| Formula | Theory | Remark | Estimated optical band gap (Tauc) [eV] |
|---|---|---|---|
| amorphous Zr0.8Zn0.2O0.72N0.72 | ML-r²SCAN with HSE06's shift | a learned potential made the glass; this method failed a lab check | 2.96 |